- KFeIO₆ (P312): ML-DFT-r2SCAN mean electron effective mass 4.7 electron masses